Surrogate-model predictions

## α-quartz SiO2, Ge substituting for Si and Ba occupying one Si site on neighbouring sites
ML-predicted HSE06 results
remark: shallow levels aren't counted
ε(+1/0) referenced to the valence band edge: 1.25 eV